| crystal | method | remark | hole barrier from the first layer into the second [eV] |
|---|---|---|---|
| junction between Hg0.6875Zn0.1875Mg0.125Te and CdTe, (001) orientation, at the in-plane lattice constant of CdS0.125Te0.875 | ML-HSE06 with spin–orbit coupling | this method failed a lab check | 0.3 |
| junction between In0.9375Al0.0625P0.875Sb0.125 and In0.9375Al0.0625As0.875P0.125, (110) orientation, at the in-plane lattice constant of ZnSe | ML-HSE06 with spin–orbit coupling | this method failed a lab check | -0.2 |
| junction between Zn0.5625Mg0.4375S0.125Se0.875 and Cd0.25Mg0.75S0.6875Se0.3125, (001) orientation, at the in-plane lattice constant of InP | ML-HSE06 with spin–orbit coupling | this method failed a lab check | 0.5 |
| junction between InAlAs (In fraction 0.4375) and MgSe, (001) orientation, at the in-plane lattice constant of GaSb | ML-HSE06 with spin–orbit coupling | this method failed a lab check | 1.6 |
| junction between InGaSb (In fraction 0.1875) and In0.875Al0.125As0.5625Sb0.4375, (001) orientation, at the in-plane lattice constant of CdS | ML-HSE06 with spin–orbit coupling | this method failed a lab check | 0.4 |
| junction between ZnCdS (Zn fraction 0.375) and Si0.0625Ge0.8125Sn0.125, (001) orientation, at the in-plane lattice constant of InAs | ML-HSE06 with spin–orbit coupling | this method failed a lab check | -1.8 |
| junction between GaAs and InGaAs (In fraction 0.1875), (110) orientation, at the in-plane lattice constant of ZnSe | ML-HSE06 with spin–orbit coupling | this method failed a lab check | -0.1 |
| junction between InAsP (P fraction 0.25) and AlGaSb (Al fraction 0.3125), (001) orientation, at the in-plane lattice constant of GaSb | ML-HSE06 with spin–orbit coupling | this method failed a lab check | -0.5 |
| junction between InP and MgSeTe (Te fraction 0.0625), (001) orientation, at the in-plane lattice constant of InP | ML-HSE06 with spin–orbit coupling | this method failed a lab check | 1.0 |
| Hg0.25Zn0.75S0.5625Se0.4375/Zn0.6875Mg0.3125S0.4375Te0.5625 on In0.25Ga0.75As(110) | ML-HSE06 with spin–orbit coupling | this method failed a lab check | -0.5 |
| junction between In0.1875Ga0.8125P0.1875Sb0.8125 and In0.75Al0.25As0.875Sb0.125, (001) orientation, at the in-plane lattice constant of AlAs0.375Sb0.625 | ML-HSE06 with spin–orbit coupling | this method failed a lab check | 0.5 |
| junction between GaAsSb (Sb fraction 0.875) and GaAs, (001) orientation, at the in-plane lattice constant of GaAs | ML-HSE06 with spin–orbit coupling | this method failed a lab check | 1.0 |
| junction between In0.25Al0.0625Ga0.6875N and AlGaN (Al fraction 0.6875), (0001) orientation, at the in-plane lattice constant of GaN | ML-HSE06 with spin–orbit coupling | this method failed a lab check | 0.6 |
| junction between InGaAs (In fraction 0.4375) and In0.1875Al0.8125As0.5P0.5, (001) orientation, at the in-plane lattice constant of In0.375Al0.625As | ML-HSE06 with spin–orbit coupling | this method failed a lab check | 0.5 |
| junction between AlGaSb (Al fraction 0.125) and CdS, (110) orientation, at the in-plane lattice constant of GaSb | ML-HSE06 with spin–orbit coupling | this method failed a lab check | 1.8 |
| junction between In0.125Al0.3125Ga0.5625N and CdZnO (Cd fraction 0.25), (0001) orientation, at the in-plane lattice constant of GaN | ML-HSE06 with spin–orbit coupling | this method failed a lab check | -0.3 |
| junction between SiGe (Ge fraction 0.71875) and Si0.09375Ge0.84375Sn0.0625, (110) orientation, at the in-plane lattice constant of Si | ML-HSE06 with spin–orbit coupling | this method failed a lab check | -0.3 |
| junction between GaAsSb (Sb fraction 0.125) and InAlAs (In fraction 0.0625), (110) orientation, at the in-plane lattice constant of AlAs0.875Sb0.125 | ML-HSE06 with spin–orbit coupling | this method failed a lab check | 0.7 |
| junction between ZnCdSe (Zn fraction 0.375) and GaAs, (001) orientation, at the in-plane lattice constant of AlAs0.875P0.125 | ML-HSE06 with spin–orbit coupling | this method failed a lab check | -0.7 |
| junction between In0.1875Al0.5625Ga0.25P and In0.25Ga0.75As0.5625P0.4375, (001) orientation, at the in-plane lattice constant of Al0.0625Ga0.9375P | ML-HSE06 with spin–orbit coupling | this method failed a lab check | -0.8 |
| junction between GaAsP (P fraction 0.125) and InP, (001) orientation, at the in-plane lattice constant of InP | ML-HSE06 with spin–orbit coupling | this method failed a lab check | 0.6 |
| Si0.65625Ge0.34375/Si0.15625Ge0.78125Sn0.0625 on Si0.25Ge0.75(001) | ML-HSE06 with spin–orbit coupling | this method failed a lab check | -0.5 |
| junction between Al0.375Ga0.625P0.5Sb0.5 and Al0.5625Ga0.4375As0.4375Sb0.5625, (001) orientation, at the in-plane lattice constant of InP | ML-HSE06 with spin–orbit coupling | this method failed a lab check | -0.1 |
| junction between In0.125Al0.8125Ga0.0625As0.1875P0.8125 and In0.1875Al0.25Ga0.5625Sb, (001) orientation, at the in-plane lattice constant of In0.0625Al0.4375Ga0.5As0.5Sb0.5 | ML-HSE06 with spin–orbit coupling | this method failed a lab check | -1.2 |